Approximate values: calculated results with some random noise added.

Next is an amorphous Ti0.50Si0.50 contact on Si (sample 4) with As in place of the Si atom at site 5 in the film (adjacent to 7 Ti and 1 Si), where approximate r2SCAN (VASP, relaxed) puts the E_seg relative to the bulk at -1.40 eV.
Note that the approximate HSE06 (VASP, unrelaxed) E_seg relative to the bulk for a-Ti0.50Si0.50/Si (contact sample 22, dopant: B_Si, plane 4, site 2, NN: 4 Si) is -0.37 eV.
Going by approximate r2SCAN (VASP, unrelaxed), the E_seg relative to the bulk for a-Ni0.50(Si,Ge)0.50/Si0.5Ge0.5 interface model 3 with P_Ge in plane 3 (site 2, first shell of 3 Ge and 1 Si) should be about -0.52 eV.
Next is Ga substituting for Si in atomic plane 3 of the interface between amorphous Ni0.50(Si,Ge)0.50 and Si0.5Ge0.5 (site 1, coordinated by 2 Ge and 2 Si, sample 1), where approximate r2SCAN (Ansatz, on VASP's structure) puts the E_seg relative to the bulk at about -0.1 eV.
Going by approximate HSE06+SOC, the E_seg relative to the bulk for an amorphous Ti0.50Si0.50 contact on Si (sample 14) with P in place of the Si atom at site 11 in the film (adjacent to 8 Ti and 1 Si) should be about -1.17 eV.
For a system consisting of Al_i in the a-Mo0.33Si0.67 layer of a contact to Si (site 2, coordination 1 Mo + 5 Si, sample 3), the approximate HSE06 (VASP, unrelaxed) E_seg relative to the bulk is about -0.1 eV.
